Pt(111)/NiGe(011) stack by ML-r2SCAN+rVV10 (remark: this method failed a lab check) → reversible work per unit area to separate the interface into two free surfaces 3.16 J/m^2
P-3m1 Li2CeP2(0001) on C2/c MgGeO3(110) by ML-r2SCAN+rVV10 with HSE06 band edges → band offset VBM(Li$_{2}$CeP$_{2}$) − VBM(MgGeO$_{3}$) 3.55 eV
Ca$_{3}$Ge$_{2}$Si$_{2}$ (space group C2/m), (40$\bar{1}$) face by ML-DFT (r2SCAN) → work function Φ 3.31 eV
ZrGe2 on ZnO(0001) by ML-DFT (r2SCAN) → areal energy density of the interface -2.63 J/m^2
Mo(110)/WO$_{3}$($\bar{1}$01) stack by ML-r2SCAN+rVV10 with HSE06 band edges → electron injection barrier -0.07 eV
BeMn$_{3}$Te$_{2}$S$_{2}$ (space group C2/c) by ML-hybrid DFT (HSE06) → estimated E$_{g}$ 2.29 eV
Ca4MgF10 (space group I4/m) by ML-DFT (r2SCAN) → K$_{0}$ 93 GPa
Ca2CdAs2 (space group Cm), O on As's site by an ML model of the study of a defect (r2SCAN+rVV10, against HSE06's band edges) (remark: further charges may be stable) → E$_{form}$ (mid-gap Fermi level, growth conditions favoring the defect) 1.97 eV